A fitted model's guesses for possibly hypothetical materials (not simulated directly).

crystal; space group; method; minimum Drude plasma frequency over polarization directions [eV]
rhombohedral Mn5Cr8Ga7FeC7; R3m, #160; ML-r²SCAN; 0.72
EuZn5P3; Cmcm; ML-r²SCAN; 0.91
Ni8BAs2; C2/m; ML-r²SCAN; 2.89
tetragonal BaZrPt; P4/nmm, #129; ML-r²SCAN; 2.39